Rough figures, taken from calculations and perturbed at random

monoclinic HfO2 (P21/c), La on Hf's site next to S on O's site by approximate HSE06 (remark: a level of La_Hf–S_O may be missing) -> binding energy (positive if they attract) (La_Hf(-1) + S_O(0) → La_Hf–S_O(-1)) 0.49 eV